1. crystalline RuWC2/a-HfO2 interface: ML-DFT-r2SCAN (remark: a learned potential made the glass) unrelaxed work of separation 1.44 J/m2